Surrogate-model predictions

crystal; space group; system; functional; result
alpha-Al2O3; R-3c; S on O's site next to Sn on Al's site; estimated HSE06; binding energy Eb (> 0 is attractive) for neutral pair from neutral constituents 0.52 eV
monoclinic HfO2; P21/c, monoclinic; Ca–Mn complex (Ca(Hf)–Mn(Hf)); ML-estimated HSE06; binding energy Eb (> 0 is attractive) for Ca(Hf)^2- + Mn(Hf)^2- → (Ca(Hf)-Mn(Hf))^4- -0.75 eV